Estimates for ideal, clean interfaces

{"formula": "rock-salt NbN (100) with a V3S (110) overlayer", "xc": "ML-predicted r2SCAN+rVV10", "work of separation (WoS) [J/m²]": 3.8}
{"formula": "triclinic HfZrO4 (001) [baddeleyite (001)] with a ZrMo2 (100) overlayer", "xc": "ML-predicted r2SCAN+rVV10", "remark": "this method failed a lab check: work of separation", "work of separation (WoS) [J/m²]": 2.7}
{"formula": "NbB (001) with a WTe2 (001) overlayer", "xc": "ML-predicted r2SCAN+rVV10", "work of separation (WoS) [J/m²]": 1.3}
{"formula": "Pt3Si (11-1) with a Ta (100) overlayer", "xc": "ML-predicted r2SCAN+rVV10", "work of separation (WoS) [J/m²]": 4.9}
{"formula": "CaCd2Sb2 (0001) with a ZrTe2 (0001) overlayer", "xc": "ML-predicted r2SCAN+rVV10", "remark": "this method failed a lab check: work of separation", "work of separation (WoS) [J/m²]": 0.4}
{"formula": "Cr (111) with a Co2MnGa (111) overlayer", "xc": "ML-predicted r2SCAN+rVV10", "work of separation (WoS) [J/m²]": 5.5}
{"formula": "I41/amd Mo2N(001) on Pm-3m ScPt3(110)", "xc": "ML-predicted r2SCAN+rVV10", "work of separation (WoS) [J/m²]": 3.7}
{"formula": "Er (0001) with an ErMg (111) overlayer", "xc": "ML-predicted r2SCAN+rVV10", "work of separation (WoS) [J/m²]": 2.3}
{"formula": "PtAl (100) with a Sc5Ge3 (10-10) overlayer", "xc": "ML-predicted r2SCAN+rVV10", "work of separation (WoS) [J/m²]": 3.2}
{"formula": "Ti6Ge5 (010) with a SrRuO3 (010) overlayer", "xc": "ML-predicted r2SCAN+rVV10", "work of separation (WoS) [J/m²]": 3.6}
{"formula": "Sm (0001) with a body-centered cubic W (100) overlayer", "xc": "ML-predicted r2SCAN+rVV10", "work of separation (WoS) [J/m²]": 3.8}
{"formula": "SmRh (111) with an InTe (100) overlayer", "xc": "ML-predicted r2SCAN+rVV10", "work of separation (WoS) [J/m²]": 2}
{"formula": "BeO (11-20) with a NbRu (110) overlayer", "xc": "ML-predicted r2SCAN+rVV10", "remark": "this method failed a lab check: work of separation", "work of separation (WoS) [J/m²]": 1.4}
{"formula": "SeO2 (100) with a TaN (11-20) [P-6m2] overlayer", "xc": "ML-predicted r2SCAN+rVV10", "remark": "this method failed a lab check: work of separation", "work of separation (WoS) [J/m²]": 3.7}
{"formula": "BeAl2O4 (010) with a FeRh (110) overlayer", "xc": "ML-predicted r2SCAN+rVV10", "remark": "this method failed a lab check: work of separation", "work of separation (WoS) [J/m²]": 1.5}
{"formula": "NbTe4 (110) with a V5Si3 (100) overlayer", "xc": "ML-predicted r2SCAN+rVV10", "work of separation (WoS) [J/m²]": 3}
{"formula": "Pm-3m BaZrO3(110) on R-3 ZnTiO3(10-14)", "xc": "ML-predicted r2SCAN+rVV10", "work of separation (WoS) [J/m²]": 1.4}
{"formula": "film of Ga (010) on Y2Si2O7 (111)", "xc": "ML-predicted r2SCAN+rVV10", "remark": "this method failed a lab check: a work of adhesion's change between two substrates", "interfacial cleavage energy [J/m²]": 0.6}
{"formula": "film of Ce (111) on MoSi2 (101)", "xc": "ML-predicted r2SCAN+rVV10", "remark": "this method has passed no lab check, and failed one on pairs that react", "interfacial cleavage energy [J/m²]": 3.3}
{"formula": "I-42d CuPN2(101) on P42/mnm FeF2(001)", "xc": "ML-predicted r2SCAN+rVV10", "work of separation (WoS) [J/m²]": 1.2}
{"formula": "CaHCl (001) with a NdPt2 (110) overlayer", "xc": "ML-predicted r2SCAN+rVV10", "remark": "this method failed a lab check: work of separation", "work of separation (WoS) [J/m²]": 0.5}
{"formula": "monoclinic Al2O3 (100) with a NbB (010) overlayer", "xc": "ML-predicted r2SCAN+rVV10", "remark": "this method failed a lab check: work of separation", "work of separation (WoS) [J/m²]": 1.1}
{"formula": "Bi (01-12) with a HfH2 (112) overlayer", "xc": "ML-predicted r2SCAN+rVV10", "work of separation (WoS) [J/m²]": 1.6}
{"formula": "CsCl (100) with a Cs2Se3 (010) overlayer", "xc": "ML-predicted r2SCAN+rVV10", "work of separation (WoS) [J/m²]": 0.4}
{"formula": "CuBS2 (103) with a TiSi2 (010) [Fddd] overlayer", "xc": "ML-predicted r2SCAN+rVV10", "remark": "this method failed a lab check: work of separation", "work of separation (WoS) [J/m²]": 1.6}
{"formula": "I4/mcm Pt3Ge(101) on Pnma GdScO3(110)", "xc": "ML-predicted r2SCAN+rVV10", "remark": "this method failed a lab check: work of separation", "work of separation (WoS) [J/m²]": 1.4}
{"formula": "Ni2Si (100) with a Zr5Te4 (100) overlayer", "xc": "ML-predicted r2SCAN+rVV10", "work of separation (WoS) [J/m²]": 1.7}